Surrogate-model predictions

P4/nmm CaHCl(001) on Fm-3m Cs2TeCl6(100) was studied in ML-r2SCAN+rVV10, where its ideal work of separation equals 0.15 J/m2.